All results below come from a machine-learned surrogate that estimates what the named method would give; none is a calculation or measurement. Some random noise has been added.

Note that the ML-predicted r2SCAN interface segregation energy (referenced to the dopant inside the semiconductor, negative if the best interface site attracts it) for the YGa6/Ge(001) interface with an interstitial Sc atom (remark: an idealized interface) is -1.31 eV.
The table lists the ML-predicted r2SCAN segregation energy per dopant atom for one Co atom in an interstitial position at the interface between Mo3Si and Si(110) (remark: an idealized interface) as -2.8 eV.
We consider one Ge atom in place of a host Si atom at the junction of WC and Si(001) (remark: an idealized interface), for which the ML-predicted r2SCAN interface segregation energy (referenced to the dopant inside the semiconductor, negative if the best interface site attracts it) is -0.2 eV.
The predicted segregation energy (negative when the best interface site is more stable than a site inside the semiconductor) for the TaPd2/Ge(110) interface with a substitutional Se atom (remark: an idealized interface), using ML-predicted r2SCAN, is -2.3 eV.
Result for Bi occupying one Si site at the interface of Si(001) with an overlayer of amorphous Mg0.8Al0.2O1.1 (remark: an idealized interface; a learned potential made the glass), ML-predicted r2SCAN level, dopant segregation energy: -1.0 eV.
The short answer is that the ML-predicted r2SCAN best-site segregation energy for an interface between Nb3Ge and Si(111) containing F at an interstitial site (remark: an idealized interface) is about -2.07 eV.
The value we adopt for the ML-predicted r2SCAN bulk-to-interface segregation energy of Cr3Si (A15) on Si(110) with the Fe_i defect at the interface (remark: an idealized interface) is -2.8 eV.
For the Ni_i defect sitting between the ScNiGa2 (relaxed from COD 1522446) film and the Si(001) surface (remark: an idealized interface), the segregation energy (energy change on moving the dopant from inside the semiconductor to its most stable interface site) at the ML-predicted r2SCAN level of theory is -2.0 eV.
Our ML-predicted r2SCAN estimate of the bulk-to-interface segregation energy for a single Nb interstitial placed at the Ni2Ga3 (relaxed from COD 7221118)-on-Si(110) interface (remark: an idealized interface) is about -2.0 eV.
The value we adopt for the ML-predicted r2SCAN dopant segregation energy of one Ti atom in an interstitial position at an interface site in the ZrSi/Ge(111) stack (remark: an idealized interface) is -3.0 eV.
In ML-predicted r2SCAN, the bulk-to-interface transfer energy (dopant energy at the best interface site minus that in the semiconductor) associated with Al on the Si sublattice at the boundary between Si(110) and a film of VGe2 (remark: an idealized interface) is -0.94 eV.
With ML-predicted r2SCAN, the segregation energy (final minus initial energy as the dopant leaves the semiconductor interior for the best interface site) for an interface between Ni2Ge and Ge(110) containing Sn substituting for Ge (remark: an idealized interface) is -0.53 eV.
For interstitial Ta at the interface between HfMo2 and Si(001) (remark: an idealized interface), the interface segregation energy (referenced to the dopant inside the semiconductor, negative if the best interface site attracts it) at the ML-predicted r2SCAN level of theory is -3.6 eV.
The value we adopt for the ML-predicted r2SCAN segregation energy per atom (most stable interface position minus a position inside the semiconductor) of an interface between La3In and Si(001) containing one Pt atom in an interstitial position (remark: an idealized interface) is -3.1 eV.
